Estimated by a model fitted to DFT

surrogate HSE06 gives H at an interstitial site next to one Cu atom in an interstitial position in α-quartz SiO2 a binding energy of the -2 complex of -0.35 eV.